NaLiAl₂Mo₄O₁₆ in Cc, no. 9
functional: ML-r2SCAN+U
universal anisotropy index: 0.64

CaTiH₆C₃N₁₀ in P-1, no. 2
functional: ML-DFT (r2SCAN)
universal anisotropy index: 3.7

Ag₂AsS₃ in Cc, no. 9
functional: ML-DFT (r2SCAN)
universal anisotropy index: 1.92

Ba₂LuMoO₆ in Fm-3m, no. 225
functional: ML-DFT (r2SCAN)
universal anisotropy index: 0.174